Crystal & Symmetry & Functional & Birefringence at a wavelength of 589 nm \\
\hline
In2Ag4BiSbSe8 & C2/m & ML-r²SCAN shifted to the HSE06 gap + spin-orbit coupling & 0.39 \\
CrSnAsO6 & P42nm & ML-r²SCAN+U shifted to the HSE06 gap & 0.114 \\
monoclinic TaAgRaSe$_{4}$ & P2$_{1}$/m, no. 11 & ML-r²SCAN+rVV10 shifted to the HSE06 gap & 0.183 \\
trigonal CaRaH$_{3}$Br & P3m1, no. 156 & ML-r²SCAN shifted to the HSE06 gap & 0.047 \\
monoclinic FeCoO$_{3}$ & Cc, no. 9 & ML-r²SCAN+U shifted to the HSE06 gap & 0.27 \\
rhombohedral TlBa$_{2}$NaF$_{6}$ & R3, no. 146 & ML-r²SCAN shifted to the HSE06 gap & 0.0118 \\
rhombohedral PuCe$_{3}$O$_{8}$ & R$\bar{3}$m, no. 166 & ML-r²SCAN shifted to the HSE06 gap & 0.088 \\
orthorhombic MnTeO$_{4}$ & Pmn2$_{1}$, no. 31 & ML-r²SCAN+U shifted to the HSE06 gap & 0.156 \\
rhombohedral LiInC$_{2}$O$_{6}$ & R$\bar{3}$, no. 148 & ML-r²SCAN shifted to the HSE06 gap & 0.222 \\
GaPSe2S2 & P1 & ML-r²SCAN+rVV10 shifted to the HSE06 gap & 0.104 \\
monoclinic La$_{4}$Mg$_{3}$BAu$_{4}$Se$_{12}$ & P2$_{1}$, no. 4 & ML-r²SCAN+rVV10 shifted to the HSE06 gap & 0.27 \\
orthorhombic Mg$_{2}$GaHoS$_{5}$ & Cmc2$_{1}$, no. 36 & ML-r²SCAN+rVV10 shifted to the HSE06 gap & 0.052 \\
orthorhombic AcLuS$_{3}$ & Pnma, no. 62 & ML-r²SCAN shifted to the HSE06 gap + spin-orbit coupling & 0.037 \\
monoclinic C$_{8}$H$_{20}$Cl$_{4}$N$_{2}$Ag & P2$_{1}$/c, no. 14 & ML-r²SCAN+rVV10 shifted to the HSE06 gap & 0.032 \\
monoclinic YScGa$_{2}$O$_{6}$ & P2$_{1}$, no. 4 & ML-r²SCAN shifted to the HSE06 gap & 0.040 \\
AuAgBr4 & I-4 & ML-r²SCAN+rVV10 shifted to the HSE06 gap & 0.93 \\
triclinic Ba$_{3}$Si$_{5}$Pb$_{3}$SeS$_{15}$ & P$\bar{1}$, no. 2 & ML-r²SCAN+rVV10 shifted to the HSE06 gap & 0.102 \\
tetragonal TaGdAgKO$_{5}$ & P4/nmm, no. 129 & ML-r²SCAN shifted to the HSE06 gap & 0.0219 \\
KZnAu3(CN)6 & P312 & ML-r²SCAN shifted to the HSE06 gap + spin-orbit coupling & 0.111 \\
CsInMo2O8 & P2/c & ML-r²SCAN shifted to the HSE06 gap & 0.059 \\
LuZrO3F & R-3m & ML-r²SCAN shifted to the HSE06 gap & 0.046 \\
monoclinic Pd$_{2}$GeO$_{6}$ & C2/m, no. 12 & ML-r²SCAN+rVV10 shifted to the HSE06 gap & 0.58 \\
orthorhombic ordered Rb$_{0.5}$Na$_{0.5}$CuI$_{2}$ & I222, no. 23 & ML-r²SCAN+rVV10 shifted to the HSE06 gap & 0.073 \\
tetragonal Re$_{2}$Rb$_{3}$OBr$_{10}$ & I4/mmm, no. 139 & ML-r²SCAN+rVV10 shifted to the HSE06 gap & 0.76 \\
tetragonal K$_{4}$GeSe$_{4}$ & P4$_{2}$/nmc, no. 137 & ML-r²SCAN+rVV10 shifted to the HSE06 gap & 0.0130 \\
monoclinic PbMoBi$_{6}$CaO$_{15}$ & C2, no. 5 & ML-r²SCAN shifted to the HSE06 gap & 0.062 \\
monoclinic SnSrP$_{4}$O$_{12}$ & C2/c, no. 15 & ML-r²SCAN shifted to the HSE06 gap & 0.042 \\
TlSbO(OH)4 & P-1 & ML-r²SCAN shifted to the HSE06 gap & 0.041 \\
Mg2Ga2PN5 & Cc & ML-r²SCAN shifted to the HSE06 gap & 0.043 \\
orthorhombic AlMgLi$_{2}$F$_{7}$ & Imma, no. 74 & ML-r²SCAN shifted to the HSE06 gap & 0.0037 \\
triclinic Al$_{3}$CaRbSi$_{5}$O$_{16}$ & P$\bar{1}$, no. 2 & ML-r²SCAN+rVV10 shifted to the HSE06 gap & 0.0128 \\
trigonal Lu$_{3}$Na$_{6}$K$_{6}$As$_{7}$ & P$\bar{3}$m1, no. 164 & ML-r²SCAN+rVV10 shifted to the HSE06 gap & 0.211 \\